Estimates for ideal, clean interfaces

At the ML-predicted r2SCAN+rVV10 level, P4/mmm Ba2Nb5O9(001) on I-42d AgAlS2(101) (remark: this method failed a lab check: work of separation) shows a work of separation per unit area of 1.12 J/m2.
According to ML-predicted r2SCAN+rVV10, orthorhombic Ni3B (001)/orthorhombic YGe (001) has a work of separation per unit area of 3.46 J/m2.
According to ML-predicted r2SCAN+rVV10, trigonal Li2ZrF6 (10-10)/rhombohedral RbLuSe2 (10-14) has a work of separation per unit area of 0.25 J/m2.
According to ML-predicted r2SCAN+rVV10, rhombohedral Sr2NBr (10-14)/orthorhombic LaYO3 (100) has a work of separation per unit area of 0.82 J/m2.
According to ML-predicted r2SCAN+rVV10, orthorhombic HfTe5 (010)/fcc Pt (110) has a work of separation per unit area of 1.83 J/m2.
At the ML-predicted r2SCAN+rVV10 level, Fm-3m Pt(111) on Pm-3m SrMg(110) shows a work of separation per unit area of 3.48 J/m2.
At the ML-predicted r2SCAN+rVV10 level, a Zr (0001)/Y-terminated YB2 (0001) (aluminium diboride structure) stack (remark: this method has passed no lab check, and failed one on pairs that react) shows an interface separation energy of 2.51 J/m2.
At the ML-predicted r2SCAN+rVV10 level, cubic CoGa (110)/trigonal Pr2O2Se (0001) (remark: this method failed a lab check: work of separation) shows a work of separation per unit area of 1.05 J/m2.
According to ML-predicted r2SCAN+rVV10, cubic PtAl (111)/fluorite-type NiSi2 (111) has a work of separation per unit area of 3.52 J/m2.
At the ML-predicted r2SCAN+rVV10 level, P63/mmc Hf(10-11) on Pnma LaFeO3(110) (remark: this method failed a lab check: work of separation) shows a work of separation per unit area of 3.37 J/m2.
According to ML-predicted r2SCAN+rVV10, cubic ScB12 (110)/fcc Al (110) has a work of separation per unit area of 2.55 J/m2.
At the ML-predicted r2SCAN+rVV10 level, A15 Cr3Si (111)/tetragonal TiSb2 (112) shows a work of separation per unit area of 3.58 J/m2.
At the ML-predicted r2SCAN+rVV10 level, I4/m Ti5Se4(100) on Pnma Sr3SiO(100) (remark: this method failed a lab check: work of separation) shows a work of separation per unit area of 0.65 J/m2.
According to ML-predicted r2SCAN+rVV10, a Pd (001)/Mo-terminated Mo2B (001) (CuAl2 structure) stack (remark: this method has passed no lab check, and failed one on pairs that react) has an interface separation energy of 5.33 J/m2.
At the ML-predicted r2SCAN+rVV10 level, orthorhombic SrNbO3 (010)/rock-salt KI (100) (remark: this method failed a lab check: work of separation) shows a work of separation per unit area of 0.46 J/m2.
At the ML-predicted r2SCAN+rVV10 level, monoclinic LaNbO4 (110)/InSe (0001) (P-6m2) shows a work of separation per unit area of 0.33 J/m2.
According to ML-predicted r2SCAN+rVV10, tetragonal Nb5Se4 (110)/hexagonal Mn5Ge3 (10-10) has a work of separation per unit area of 1.49 J/m2.
According to ML-predicted r2SCAN+rVV10, hexagonal WB2 (10-12)/rhombohedral MoB2 (10-14) has a work of separation per unit area of 4.65 J/m2.
According to ML-predicted r2SCAN+rVV10, P6/mmm TiB2(0001) on P63/mmc Mg(10-10) has a work of separation per unit area of 3.68 J/m2.
According to ML-predicted r2SCAN+rVV10, hexagonal HfB2 (10-11)/chalcopyrite ZnSnSb2 (110) (remark: this method failed a lab check: work of separation) has a work of separation per unit area of 1.65 J/m2.
At the ML-predicted r2SCAN+rVV10 level, β-W (111)/hexagonal NiAs (10-11) shows a work of separation per unit area of 4.38 J/m2.
According to ML-predicted r2SCAN+rVV10, η′-Cu6Sn5 (001)/orthorhombic AlGaN2 (110) [wurtzite (10-10)] (remark: this method failed a lab check: work of separation) has a work of separation per unit area of 1.52 J/m2.
According to ML-predicted r2SCAN+rVV10, monoclinic NbTe2 (10-1)/pyrochlore Bi2Ir2O7 (100) has a work of separation per unit area of 0.61 J/m2.
At the ML-predicted r2SCAN+rVV10 level, hexagonal Ta4AlC3 (0001)/tetragonal W5Si3 (101) shows a work of separation per unit area of 4.77 J/m2.